Estimates, from a fitted model

pretty sure the ML-estimated high-frequency dielectric constant of Al6Zn3InAgTe14 is 7.5